Properties predicted by machine learning:

ML-r²SCAN+rVV10 run on a-SiYON (23.8 at.% Si, 14 at.% Y, 49.8 at.% O and 12.5 at.% N) (remark: a learned potential made the glass) finished: density = 3.67 g/cm³
ML-r²SCAN+rVV10 run on amorphous zirconium silicon gallium lanthanum oxide (Si/(Zr+Si+Ga+La) = 0.2, Ga/(Zr+Si+Ga+La) = 0.13, La/(Zr+Si+Ga+La) = 0.09) (remark: a learned potential made the glass) finished: density = 4.92 g/cm³
ML-r²SCAN+rVV10 run on amorphous Si53Fe47 oxynitride with 18% N (remark: a learned potential made the glass) finished: density = 3.47 g/cm³
ML-r²SCAN+rVV10 run on a-TiAlON (32.9 at.% Ti, 3.7 at.% Al, 47.6 at.% O and 15.9 at.% N) (remark: a learned potential made the glass) finished: density = 4.01 g/cm³